Machine-learning estimates, not calculations

[ML-DFT-r2SCAN] 3C-SiC, interstitial Cr (Cr_i) diffusion, triply positive: migration barrier = 3.17 eV
[ML-DFT-r2SCAN] zinc-blende ZnSe, diffusion of the Nb_Zn-V_Zn complex, singly positive: migration barrier = 1.76 eV
[ML-estimated DFT-r2SCAN] α-quartz SiO2, interstitial Ge (Ge_i) diffusion, net charge +4: migration barrier = 0.75 eV
[ML-estimated DFT-HSE06] wurtzite AlN, interstitial Ru (Ru_i) diffusion, net charge +4: migration barrier = 2.6 eV
[ML-predicted DFT-r2SCAN] HfO2 (space group Pca21), S migration by the interstitial mechanism, polar orthorhombic, charge 0: migration barrier = 0.92 eV
[ML-estimated DFT-r2SCAN] hcp Co, diffusion of the Se_Co-V_Co complex: migration barrier = 0.89 eV
[ML-DFT-HSE06] In2O3 (space group Ia-3), Ta migration by the interstitial mechanism, bixbyite, charge +1: migration barrier = 1.99 eV
[estimated DFT-r2SCAN] BN (space group P63/mmc), Se migration by the interstitial mechanism, hexagonal, charge 0: migration barrier = 0.13 eV
[ML-predicted DFT-HSE06] zinc-blende ZnTe, interstitial Mg (Mg_i) diffusion, net charge 0: migration barrier = 1.03 eV
[surrogate DFT-r2SCAN] InP (space group F-43m), Te migration by the interstitial mechanism, zinc-blende, charge 0: migration barrier = 0.88 eV
[estimated DFT-r2SCAN] rutile SnO2, interstitial vanadium diffusion, singly positive: migration barrier = 0.94 eV
[ML-DFT-r2SCAN] tetragonal ZrO2, interstitial Ar (Ar_i) diffusion, net charge 0: migration barrier = 1.31 eV
[ML-predicted DFT-HSE06] zinc-blende GaSb, interstitial Co (Co_i) diffusion, singly positive: migration barrier = 0.43 eV
[ML-predicted DFT-r2SCAN] Ru (ruthenium) (space group P6₃/mmc, hexagonal), F–vacancy pair moving on the Ru sublattice, hcp: migration barrier = 1.5 eV
[ML-DFT-r2SCAN] Al2O3 (space group R-3c), Br migration by the interstitial mechanism, corundum, charge +3: migration barrier = 2.66 eV
[ML-estimated DFT-HSE06] wurtzite GaN, interstitial Ag (Ag_i) diffusion, singly positive: migration barrier = 0.81 eV
[ML-DFT-r2SCAN] orthorhombic Si2N2O, interstitial Ta (Ta_i) diffusion, triply positive: migration barrier = 1.22 eV
[ML-predicted DFT-HSE06] rutile GeO2, interstitial W (W_i) diffusion, doubly positive: migration barrier = 2.14 eV
[ML-estimated DFT-r2SCAN] diamond-cubic Ge, diffusion of the Cd_Ge-V_Ge complex, singly negative: migration barrier = 1.04 eV